Machine-learning estimates, not calculations

{"compound": "elemental silicon", "system": "zinc-iron pair (Zn_Si–Feᵢ)", "method": "ML-predicted DFT-HSE06", "binding energy (positive if they attract) (Zn_Si(-2) + Fe_i(+1) → Zn_Si–Fe_i(-1)) [eV]": 1.3}
{"compound": "tetragonal rutile tin(IV) oxide", "system": "chlorine-fluorine pair (Cl_O–Fᵢ)", "method": "ML-estimated DFT-HSE06", "binding energy (positive if they attract) (Cl_O(+1) + F_i(-1) → Cl_O–F_i(0)) [eV]": 0.82}
{"compound": "monoclinic HfO2", "space_group": "P21/c", "system": "P on Hf's site next to Ta on Hf's site", "method": "ML-predicted DFT-HSE06", "binding energy (positive if they attract) (P_Hf(+1) + Ta_Hf(+1) → P_Hf–Ta_Hf(+2)) [eV]": 0.19}
{"compound": "indium monophosphide", "system": "arsenic-calcium pair (As_In–Ca_In)", "method": "ML-estimated DFT-HSE06", "binding energy (positive if they attract) (As_In(0) + Ca_In(-1) → As_In–Ca_In(-1)) [eV]": 0.23}
{"compound": "gallium monophosphide", "system": "beryllium-cobalt pair (Beᵢ–Coᵢ)", "method": "surrogate DFT-HSE06", "binding energy (positive if they attract) (Be_i(0) + Co_i(0) → Be_i–Co_i(0)) [eV]": 0.59}
{"compound": "h-boron nitride", "space_group": "P6₃/mmc, #194", "system": "nitrogen-silicon pair (N_B–Si_B)", "method": "ML-DFT-HSE06", "binding energy (positive if they attract) (N_B(0) + Si_B(-1) → N_B–Si_B(-1)) [eV]": 1.35}
{"compound": "theta-aluminium oxide", "system": "oxygen-hydrogen pair (O_Al–Hᵢ)", "method": "surrogate DFT-HSE06", "binding energy (positive if they attract) (Fermi level at mid-gap) [eV]": 2.16}
{"compound": "monoclinic zirconium oxide", "system": "rhenium-tantalum pair (Re_Zr–Ta_Zr)", "method": "ML-estimated DFT-HSE06", "binding energy (positive if they attract) (Re_Zr(0) + Ta_Zr(+1) → Re_Zr–Ta_Zr(+1)) [eV]": 0.08}
{"compound": "ceria (cerium(IV) oxide)", "system": "sodium-hydrogen pair (Na_Ce–Hᵢ)", "method": "estimated DFT-HSE06", "binding energy (positive if they attract) (between neutral defects) [eV]": 3.27}
{"compound": "HfZrO4", "space_group": "Pc", "system": "Ga on Zr's site next to P on Hf's site, an ordered alloy", "method": "ML-estimated DFT-HSE06", "binding energy (positive if they attract) (Ga_Zr(+1) + P_Hf(+1) → Ga_Zr–P_Hf(+2)) [eV]": 0.57}
{"compound": "beta-Ga2O3", "space_group": "C2/m", "system": "Sn on Ga's site next to interstitial vanadium (V, which isn't a vacancy)", "method": "surrogate DFT-HSE06", "binding energy (positive if they attract) (Sn_Ga(+1) + vanadium_i(0) → Sn_Ga–vanadium_i(+1)) [eV]": 0.07}
{"compound": "HfSiO4", "space_group": "I41/amd", "system": "In on Hf's site next to Na on Hf's site", "method": "estimated DFT-HSE06", "binding energy (positive if they attract) (In_Hf(-1) + Na_Hf(+1) → In_Hf–Na_Hf(0)) [eV]": 0.5}
{"compound": "bixbyite scandium(III) oxide", "system": "niobium-tin pair (Nb_Sc–Sn_Sc)", "method": "estimated DFT-HSE06", "binding energy (positive if they attract) (Nb_Sc(+2) + Sn_Sc(+1) → Nb_Sc–Sn_Sc(+3)) [eV]": -0.35}
{"compound": "bixbyite indium sesquioxide", "space_group": "Ia3̄, #206", "system": "substitutional fluorine impurity at the oxygen site neighboring a vanadium interstitial", "method": "estimated DFT-HSE06", "binding energy (positive if they attract) (Fermi level at the conduction band's bottom) [eV]": -0.29}
{"compound": "zinc-blende Si₀.₅Ge₀.₅", "system": "indium-antimony pair (In_Ge–Sb_Si), ordered arrangement of the alloy atoms", "method": "ML-DFT-HSE06", "binding energy (positive if they attract) (Fermi level at the valence band's top) [eV]": 0.5}
{"compound": "carbon", "space_group": "Fd3̄m, #227", "system": "arsenic-nickel pair (As_C–Niᵢ)", "method": "estimated DFT-HSE06", "binding energy (positive if they attract) (As_C(+1) + Ni_i(-1) → As_C–Ni_i(0)) [eV]": 2.19}
{"compound": "aluminium nitride", "system": "calcium-chlorine pair (Ca_Al–Clᵢ)", "method": "ML-predicted DFT-HSE06", "binding energy (positive if they attract) (Fermi level at the conduction band's bottom) [eV]": 0.15}
{"compound": "quartz-type germanium oxide", "system": "silicon-zirconium pair (Si_O–Zr_Ge)", "method": "ML-predicted DFT-HSE06", "binding energy (positive if they attract) (Si_O(+4) + Zr_Ge(+1) → Si_O–Zr_Ge(+5)) [eV]": 1.77}
{"compound": "wurtzite GaN", "space_group": "P63mc", "system": "As on N's site next to Ni on Ga's site", "method": "estimated DFT-HSE06", "binding energy (positive if they attract) (between neutral defects) [eV]": 1.02}
{"compound": "3C-SiC", "space_group": "F-43m", "system": "Al on C's site next to Al on Si's site", "method": "estimated DFT-HSE06", "binding energy (positive if they attract) (Fermi level at mid-gap) [eV]": 0.86}
{"compound": "gallium monoarsenide", "system": "aluminum-strontium pair (Al_Ga–Sr_Ga)", "method": "ML-predicted DFT-HSE06", "binding energy (positive if they attract) (Fermi level at mid-gap) [eV]": 0.06}
{"compound": "CuAu-I ordered InGaAs2", "space_group": "P-4m2", "system": "Li on Ga's site next to Te on As's site, an ordered alloy", "method": "ML-DFT-HSE06", "binding energy (positive if they attract) (Fermi level at the conduction band's bottom) [eV]": 0.93}
{"compound": "indium gallium zinc oxide", "space_group": "P2/m, #10", "system": "lanthanum-manganese pair (La_Ga–Mn_Zn), ordered arrangement of the alloy atoms", "method": "ML-DFT-HSE06", "binding energy (positive if they attract) (between neutral defects) [eV]": 0.04}
{"compound": "rutile TiO2", "space_group": "P42/mnm", "system": "K on Ti's site next to N on O's site", "method": "surrogate DFT-HSE06", "binding energy (positive if they attract) (K_Ti(-3) + N_O(+2) → K_Ti–N_O(-1)) [eV]": 0.83}
{"compound": "cuprite dicopper oxide", "system": "germanium-sodium pair (Ge_Cu–Na_Cu)", "method": "estimated DFT-HSE06", "binding energy (positive if they attract) (Ge_Cu(0) + Na_Cu(0) → Ge_Cu–Na_Cu(0)) [eV]": 0.16}
{"compound": "gallium(III) antimonide", "system": "vacancy-potassium pair (V_Sb–Kᵢ)", "method": "ML-DFT-HSE06", "binding energy (positive if they attract) (v_Sb(-1) + K_i(+1) + e⁻ → v_Sb–K_i(-1)) [eV]": 0.95}
{"compound": "2H-tungsten(IV) selenide", "system": "silver-tantalum pair (Ag_W–Ta_W)", "method": "estimated DFT-HSE06", "binding energy (positive if they attract) (Ag_W(+1) + Ta_W(-1) + h⁺ → Ag_W–Ta_W(+1)) [eV]": 0.54}